Estimated by a model fitted to DFT

estimated HSE06 gives a vacancy of Zn next to interstitial Ni in sphalerite ZnSe a pair binding energy (v_Zn(-2) + Ni_i(+1) → v_Zn–Ni_i(-1)) of 1.55 eV.
estimated HSE06 predicts that Li on Hf's site next to Sc on Hf's site in monoclinic HfO2 (space group P21/c) has an energy lowering upon pairing, Li_Hf(-1) + Sc_Hf(-1) → Li_Hf–Sc_Hf(-2) of 0.15 eV.
ML-estimated HSE06 gives Ca on Zr's site next to S on O's site in monoclinic ZrO2 a binding energy of the +4 complex of 2.81 eV.
ML-estimated HSE06 predicts that substitutional Be on the Ge sublattice paired with Lu in place of one Ge atom in rutile GeO2 (space group P42/mnm) has a reaction energy gain for Be_Ge(0) + Lu_Ge(-1) → Be_Ge–Lu_Ge(-1) of 1.21 eV.
ML-estimated HSE06 predicts that Sc substituting for Si and Cu occupying one Si site on neighbouring sites in quartz (SiO2) (space group P3221) has a reaction energy gain for Cu_Si(-3) + Sc_Si(-1) → Cu_Si–Sc_Si(-4) of -1.9 eV.
ML-HSE06 gives B on Ga's site next to C on O's site in β-Ga2O3 a binding energy of the pair in charge state -2 of 0.22 eV.
surrogate HSE06 predicts that a nearest-neighbor pair of a V_Si vacancy and substitutional Te on the O sublattice in HfSiO4 (space group I41/amd) (remark: shallow levels aren't counted) has a location of ε(-1/-2) above the valence band edge of 3.66 eV.
surrogate HSE06 gives a complex of substitutional As on the W sublattice and a C atom at an interstitial site in 2H-WSe2 (space group P63/mmc) an equilibrium binding energy at the conduction band's bottom of 0.57 eV.
ML-estimated HSE06 gives Ba on Si's site next to Ge on Si's site in c-Si an energy released by the reaction Ba_Si(0) + Ge_Si(0) → Ba_Si–Ge_Si(0) of 0.36 eV.
ML-predicted HSE predicts that a vanadium interstitial next to a vanadium interstitial in 2H-aluminum nitride has a binding energy (positive if they attract) (vanadium_i(+2) + vanadium_i(+3) → vanadium_i–vanadium_i(+5)) of -1.89 eV.
ML-predicted HSE06 gives Hf at a Si site next to substitutional P on the Si sublattice in beta-Si3N4 (space group P63/m) a Fermi-level-dependent binding energy at the valence band's top of 0.27 eV.
estimated HSE06 gives the C_Sb-Na_Ga pair in zinc-blende GaSb a reaction energy gain for C_Sb(-1) + Na_Ga(0) → C_Sb–Na_Ga(-1) of 0.51 eV.
ML-predicted HSE06 gives the W_Hf substitutional defect next to interstitial N in HfZrO4 (space group Pc) (an ordered alloy) (remark: shallow levels aren't counted) a (+5/+4) level measured from the valence band maximum of 0.98 eV.
estimated HSE06 predicts that manganese substituting for indium next to oxygen on the arsenic site in In0.5Ga0.5As, with In and Ga in alternate (001) planes (the real alloy is mostly random) has a neutral complex dissociation energy of 1.03 eV.
estimated HSE06 predicts that O at an interstitial site as a nearest neighbour of an interstitial Mn atom in Ge-I has a binding energy with the Fermi level at the valence band's top of 0.54 eV.
ML-HSE06 gives a Sn_Al substitution beside a magnesium atom occupying an aluminum site in alpha-Al2O3 a binding energy (positive if they attract) (Mg_Al(0) + Sn_Al(+1) → Mg_Al–Sn_Al(+1)) of 0.15 eV.
surrogate r2SCAN predicts that Mo_Ga–V_Ga pair [-2] in GaP (zinc-blende) has a kinetic barrier to long-range diffusion of 2.33 eV.
surrogate r2SCAN gives Cr on the C site paired with a C vacancy carrying total charge +1 in 3C-SiC a migration barrier of 5.57 eV.
ML-estimated HSE06 predicts that a nearest-neighbor pair of a Mn atom at an interstitial site and Ti substituting for Mg in rock-salt MgO (remark: shallow levels aren't counted) has a transition level for +1/0 relative to the VBM of 4.97 eV.
surrogate HSE06 predicts that Ta substituting for Ga beside Cu in place of one Ga atom in zinc-blende GaAs has a pair binding energy for a Fermi level at mid-gap of 1.1 eV.
ML-estimated HSE06 gives Mo on In's site next to Y on In's site in bixbyite In2O3 (remark: shallow levels aren't counted) a ε(+3/+2) referenced to the valence band edge of 1.63 eV.
ML-predicted HSE06 predicts that In interstitial with charge +3 in WS2 (space group P63/mmc) (bulk 2H) has a migration barrier of 1.36 eV.
ML-r2SCAN predicts that Pd migration by the interstitial mechanism in LiTaO3 (space group R3c) (rhombohedral, charge +2) has a diffusion barrier of 1.84 eV.
ML-predicted HSE06 predicts that one Ni atom in an interstitial position directly beside one Sr atom in place of a host Al atom in rhombohedral LaAlO3 has a binding energy (positive if they attract) (Fermi level at the conduction band's bottom) of 0.32 eV.
estimated HSE06 predicts that the first-neighbour pair formed by Li on the Zn sublattice and the C-on-O substitution in wurtzite ZnO has a binding energy (positive if they attract) (between neutral defects) of 1.58 eV.
surrogate r2SCAN gives diffusing Hf interstitials [+4] in zinc-blende ZnTe an energy barrier for diffusion (excluding formation) of 1.59 eV.
surrogate HSE06 gives one Ga atom in an interstitial position as a nearest neighbour of an empty N lattice site in alpha-GaN (remark: shallow levels aren't counted) a thermodynamic +1/0 level above the valence band of 2.59 eV.
ML-estimated HSE06 gives the Mg_C-Mn_C pair in diamond a pair binding energy for a Fermi level at the conduction band's bottom of 1.59 eV.
surrogate HSE06 predicts that one Ge atom in place of a host In atom directly beside the S_P substitutional defect in ZB InP has a binding energy with the Fermi level at the conduction band's bottom of -0.26 eV.
ML-HSE06 gives P on Si's site next to Zr on Si's site in Si2N2O (space group Cmc21) a binding energy with pair and constituents neutral of 0.98 eV.
ML-HSE06 predicts that the Ta_Ga-O_i pair in InGaZnO4 (space group P2/m) (an ordered alloy) has a pair binding energy at total charge 0 of 2.24 eV.
surrogate HSE06 predicts that Hf_B bound to a nearest-neighbour B vacancy [-4] in zinc-blende BAs has a migration enthalpy of 3.97 eV.